Estimates, from a fitted model

Columns: ML-estimated band gap [eV]; ML-estimated volume per atom [Å³ per atom]; ML-estimated shear modulus [GPa]
Li2GeSeO6, 4.89 10.4 52
Ga0.01In0.99P, 1.39 25 34
LiV0.8As0.2CoO4, 2.13 10.8 47
Sr2LiReO6, 2.47 12.2 48
Cr0.92Pd0.08Cl3, 1.78 22 13
LiEuS2, 1.80 21 26
Te2Hg3ClF, 2.38 27 11
K2FeAs4O12, 2.93 14.4 28
NaInGe3Se8, 2.22 27 12
orthorhombic Sr0.04Ca1.96BN2Br (space group Pnma), 4.22 18.6 24
Mg0.95Ca0.05SO4, 8.48 11.5 46
CsK2As, 0.90 37 7.1
Na4Cd(GeSe3)2, 2.40 25 14
Ge0.61TePb0.39, 0.47 30 15
Cd1.84Cu0.16NF, 2.12 14.9 36
LiCaI3, 5.35 34 9
Co0.1Be0.9O, 4.72 7.7 120
La3Se7SnTl, 1.74 27 23
Cs2In3AgSe6, 1.79 33 11
InP0.8Sb0.2, 0.91 27 30
AlAs0.9P0.1 (space group F-43m), 2.13 22 44
CsSn0.4Pb0.6I3, 1.36 47 7.3
PCd0.95Zn0.05Se3, 2.30 25 15
Hg7.5As4Br0.48Cl5.52, 1.86 26 12
Ag3Rb3Sc2Ta2Te11, 0.65 31 13
Eu7O12, 4.16 15.1 60
monoclinic barium lutetium tantalate (space group P2_1/c), 4.50 14.8 90
RbTl7Hg9Se13, 1.54 28 10
NaLiMgFeAs2, 0.57 19.4 25
Al2Cu2Se3Te, 2.40 23 28
orthorhombic EuCdSiS4 (space group Ama2), 2.65 23 22
SnSbBSe4, 1.37 26 12